Estimates for ideal, clean interfaces

compound & functional & remark & ideal work of separation [J m-2] \\
\hline
Pm-3m TiRu(100) on F-43m AlP(100) & ML-predicted r2SCAN+rVV10 & this method failed a lab check: work of separation & 3.36 \\
MgTiO$_3$(0001) (R$\bar{3}$) on top of RuTe$_2$(111) (Pa$\bar{3}$) & ML-predicted r2SCAN+rVV10 & - & 0.5 \\
Hf$_3$Ge$_2$(100) (P4/mbm) on top of MoO$_2$(100) (P4$_2$/mnm) & ML-predicted r2SCAN+rVV10 & - & 2.68 \\
HfSi(210) (Pnma) on top of MgS(100) (Fm$\bar{3}$m) & ML-predicted r2SCAN+rVV10 & this method failed a lab check: work of separation & 1 \\
ScSb(100) (Fm$\bar{3}$m) on top of ErMg(100) (Pm$\bar{3}$m) & ML-predicted r2SCAN+rVV10 & - & 1.86 \\
Pt(001) on LaAlO3(10−14) (rhombohedral perovskite structure) & ML-predicted r2SCAN+rVV10 & this method failed a lab check: a work of adhesion's change between two substrates & 1.56 \\
Cmc21 Ge2ON2(100) on P-3m1 CaZn2P2(10-11) & ML-predicted r2SCAN+rVV10 & - & 1.59 \\
Se(10$\bar{1}$0) (P3$_1$21) on top of CsO(011) (Immm) & ML-predicted r2SCAN+rVV10 & - & 0.4 \\
Rh$_2$P(100) (Fm$\bar{3}$m) on top of Mo$_3$Si(100) (Pm$\bar{3}$n) & ML-predicted r2SCAN+rVV10 & - & 5.1 \\
InP(110) (F$\bar{4}$3m) on top of B$_2$O$_3$(01$\bar{1}$1) (P3$_1$21) & ML-predicted r2SCAN+rVV10 & - & 0.23 \\
HfRu(110) (Pm$\bar{3}$m) on top of ScPt(110) (Pm$\bar{3}$m) & ML-predicted r2SCAN+rVV10 & - & 4.19 \\
ThN(111) (Fm$\bar{3}$m) on top of CuMnAs(001) (P4/nmm) & ML-predicted r2SCAN+rVV10 & - & 3.15 \\
BaTe$_2$(101) (I4/mcm) on top of AlP(100) (F$\bar{4}$3m) & ML-predicted r2SCAN+rVV10 & - & 0.92 \\
CrB$_4$(001) (Pnnm) on top of Ir(111) (Fm$\bar{3}$m) & ML-predicted r2SCAN+rVV10 & - & 5.13 \\
Pt$_3$Si(110) (C2/m) on top of ScB$_2$(10$\bar{1}$1) (P6/mmm) & ML-predicted r2SCAN+rVV10 & - & 3.63 \\
Ta$_3$S$_2$(010) (Aem2) on top of IrO$_2$(101) (P4$_2$/mnm) & ML-predicted r2SCAN+rVV10 & - & 0.54 \\
Pm-3m Sc3InN(100) on I4/mmm Ca2ZnN2(001) & ML-predicted r2SCAN+rVV10 & this method failed a lab check: work of separation & 1.57 \\
Pt$_2$Si(112) (I4/mmm) on top of Hf$_2$Si(101) (I4/mcm) & ML-predicted r2SCAN+rVV10 & - & 3.8 \\
TaN(100) (Fm$\bar{3}$m) on top of NbB(010) (Cmcm) & ML-predicted r2SCAN+rVV10 & - & 3.27 \\
CuAu$_3$(111) (Pm$\bar{3}$m) on top of SiO$_2$(101) (I$\bar{4}$2d) & ML-predicted r2SCAN+rVV10 & this method failed a lab check: work of separation & 1.75 \\
Au(111) on SrO(110) & ML-predicted r2SCAN+rVV10 & this method failed a lab check: a work of adhesion's change between two substrates & 1.1 \\
Cr$_3$C$_2$(001) (Pnma) on top of TiO$_2$(112) (I4$_1$/amd) & ML-predicted r2SCAN+rVV10 & this method failed a lab check: work of separation & 2.29 \\
NiSb$_2$(010) (Pnnm) on top of InS(101) (Pnnm) & ML-predicted r2SCAN+rVV10 & this method failed a lab check: work of separation & 0.6 \\
R-3c Ti2O3(0001) on P63mc PbI2(0001) & ML-predicted r2SCAN+rVV10 & this method failed a lab check: work of separation & 0.2 \\
TaB(111) (Cmcm) on top of Zr$_2$InN(0001) (P6$_3$/mmc) & ML-predicted r2SCAN+rVV10 & - & 4.72 \\
LaPb$_3$(111) (Pm$\bar{3}$m) on top of Tb(0001) (P6$_3$/mmc) & ML-predicted r2SCAN+rVV10 & - & 2 \\
Pt$_3$Sn(111) on ZrSi$_2$(001) & ML-predicted r2SCAN+rVV10 & this method has passed no lab check, and failed one on pairs that react & 3.35 \\
ZrSi$_2$(021) (Cmcm) on top of KLaS$_2$(0001) (R$\bar{3}$m) & ML-predicted r2SCAN+rVV10 & this method failed a lab check: work of separation & 0.34 \\
Pnma IrGe(011) on P4/mmm NbRu(110) & ML-predicted r2SCAN+rVV10 & - & 4.1 \\
WB(001) (I4$_1$/amd) on top of Mo$_2$N(100) (I4$_1$/amd) & ML-predicted r2SCAN+rVV10 & - & 4.01 \\
YZn(110) (Pm$\bar{3}$m) on top of AlF$_3$(01$\bar{1}$2) (R$\bar{3}$c) & ML-predicted r2SCAN+rVV10 & this method failed a lab check: work of separation & 0.95 \\
Pnma Ir2Si(100) on Pnma NiGe(101) & ML-predicted r2SCAN+rVV10 & - & 3.76 \\